Values estimated by a neural network for possibly hypothetical materials.

With ML-r2SCAN + SOC, we obtain for Cs3Al3Zn6As8 (cesium aluminum zinc arsenide) (space group P2_1/c, no. 14) a conduction band spin splitting parameter αc of 0.0000 eV Å.

Calculations on Mg2HfZr4TiN8 (space group I4/mmm, no. 139) with ML-DFT-r2SCAN yield a Fermi-level density of states of 0.220 per eV per atom.